Values estimated by a neural network for real and hypothetical materials (not first-principles results)

compound & space group & method & result \\
\hline
TlRb$_{2}$CsGe$_{2}$Cl$_{8}$ & I4mm & ML-r2SCAN+rVV10 & electron effective mass m* 0.4 m0 \\
Au2Pb on c-BN(001) & - & ML-r2SCAN & areal energy density of the interface 4.9 J m⁻² \\
Fe$_{5}$Ti$_{3}$As$_{4}$(1 0 0) & Pm & ML-r2SCAN & surface energy per unit area 1.4 J m⁻² \\
ZnCaSi$_{2}$P$_{4}$ & I$\bar{4}$ & ML-r2SCAN & lattice contribution to the thermal conductivity at 300 K (directional average, single isotope per element, r2SCAN + BTE) 3.1 W/m·K \\